ML estimates for known or invented materials

We ran ML-r2SCAN meta-GGA on Si(110) with a PtTe overlayer and found that its interface energy is 0.0 J m⁻².
We ran ML-r2SCAN+rVV10 on the (11-20) surface of Ti5Se6 (R3m) and found that its surface formation energy is 1.0 J m⁻².
When melt-quenched amorphous 32.2P2O5-52.1TiO2-11ZrO2-4.8Sc2O3 (mol%) is calculated with ML-r2SCAN meta-GGA (remark: a learned potential made the glass), the ε(0) is 12.
We ran ML-r2SCAN+rVV10 on amorphous Co50La50 oxide (remark: a learned potential made the glass) and found that its ΔE_f is -2.8 eV/atom.
When PrMo2Si2Bi (P4/mmm, #123) is calculated with ML-DFT (PBEsol), the electrical resistivity at 300 K is 43 uOhm cm.
When a NiSi2(111) contact to ML antimonene is calculated with ML-r2SCAN+rVV10 with HSE06 band edges (remark: this method failed a lab check), the Schottky barrier height for electrons is 0.9 eV.
We ran ML-r2SCAN meta-GGA on K2Li4BiBO6 (R3) and found that its bulk modulus B_0 is 52 GPa.
When Y5Se2 (C2/c) is calculated with ML-r2SCAN meta-GGA, the electrical resistivity at 300 K is 248 uOhm cm.